Calculated results with some random noise added

1. monoclinic HfO2, In_Hf-Cu_i pair: approximate HSE06 position of the +2/+1 level above the VBM 0.79 eV